CaO₆P₂ (20-1) (C2/m, No. 12), from the bulk band edges by ML-DFT-HSE06 -> ionization potential 10.33 eV
HfMgO₃ (010) (C2/c, No. 15), from the bulk band edges by ML-DFT-HSE06 -> ionization potential 7.76 eV
CGe₃O₈ (20-21) (P3₂21, No. 154), from the bulk band edges by ML-DFT-HSE06 -> ionization potential 9.93 eV
BeGeO₄Sr (010) (Cc, No. 9), from the bulk band edges by ML-DFT-HSE06 -> ionization potential 7.47 eV
BaGa₄O₈Sr (110) (Imm2, No. 44), from the bulk band edges by ML-DFT-r2SCAN -> ionization potential 6.79 eV
AuClC3 (P-1), (010) surface, from the bulk band edges by ML-r²SCAN+rVV10 -> ionization potential 5.79 eV
B₃Ba₃O₉Sc (0001) (R-3, No. 148), from the bulk band edges by ML-DFT-r2SCAN -> ionization potential 4.82 eV
GdH₂O₅P (001) (P2₁, No. 4), from the bulk band edges by ML-r²SCAN+rVV10 -> ionization potential 7.83 eV
CdSe (11-20) (P6₃mc, No. 186), from the bulk band edges by ML-DFT-HSE06 -> ionization potential 6.27 eV
Br₂HU (10-10) (P6₃/mmc, No. 194), from the bulk band edges by ML-DFT-HSE06 -> ionization potential 4.99 eV
Al2SnTe (I-42d), (001) surface, from the bulk band edges by ML-r²SCAN+rVV10 -> ionization potential 5.08 eV
CuO₃Ra₂ScSe (101) (P4/nmm, No. 129), from the bulk band edges by ML-DFT-r2SCAN -> ionization potential 2.82 eV
CuHgIS (120) (Pna2₁, No. 33), from the bulk band edges by ML-r²SCAN+rVV10 -> ionization potential 5.24 eV
CoF₆Ga (10-10) (R-3, No. 148), from the bulk band edges by ML-DFT-HSE06 -> ionization potential 11.95 eV
Cu₂GaO₄Sc (10-10) (P-3m1, No. 164), from the bulk band edges by ML-DFT-HSE06 -> ionization potential 5.67 eV
Mg₇N₉NbSi₂ (101) (P2₁/m, No. 11), from the bulk band edges by ML-DFT-HSE06 -> ionization potential 4.51 eV
F₂LaN (103) (Immm, No. 71), from the bulk band edges by ML-DFT-HSE06 -> ionization potential 5.55 eV
Ca₂CdMgSe₄ (001) (I-42m, No. 121), from the bulk band edges by ML-r²SCAN+rVV10 -> ionization potential 6.38 eV
As₂CdSi (001) (C2, No. 5), from the bulk band edges by ML-DFT-r2SCAN -> ionization potential 5.03 eV
VTiBiO6 (P-31c), (0001) surface, from the bulk band edges by ML-DFT-r2SCAN -> ionization potential 4.87 eV
Ga₄La₃O₁₂Y (11-23) (R3c, No. 161), from the bulk band edges by ML-DFT-r2SCAN -> ionization potential 6.50 eV
AgS₃SrY (001) (P2₁/m, No. 11), from the bulk band edges by ML-r²SCAN+rVV10 -> ionization potential 5.10 eV
IrO₁₆Zn₇ (110) (P1, No. 1), from the bulk band edges by ML-DFT-r2SCAN -> ionization potential 5.87 eV
Sr5Lu9Ga15Mo2O46 (C2/c), (001) surface, from the bulk band edges by ML-DFT-HSE06 -> ionization potential 5.33 eV
Ba₂MgN₂ (101) (I4/mmm, No. 139), from the bulk band edges by ML-DFT-r2SCAN -> ionization potential 1.72 eV
Ca₇Mo₈O₃₂V (0001) (P1, No. 1), from the bulk band edges by ML-DFT-HSE06 -> ionization potential 5.84 eV
C₂CuN₂S₂ (01-1) (P-1, No. 2), from the bulk band edges by ML-r²SCAN+rVV10 -> ionization potential 6.33 eV
Sr3(PO4)2 (R-3m), (10-17) surface, from the bulk band edges by ML-DFT-r2SCAN -> ionization potential 6.45 eV
Cd₃Ge₂P₆Si (122) (P-1, No. 2), from the bulk band edges by ML-r²SCAN+rVV10 -> ionization potential 5.39 eV
CaO₉Pb₃Sb₂ (001) (C2/c, No. 15), from the bulk band edges by ML-DFT-r2SCAN -> ionization potential 5.51 eV
FeTaO4 (Pmc21), (010) surface, from the bulk band edges by ML-DFT-HSE06 -> ionization potential 8.61 eV
Ca4AsI11 (P-1), (10-2) surface, from the bulk band edges by ML-r²SCAN+rVV10 -> ionization potential 6.50 eV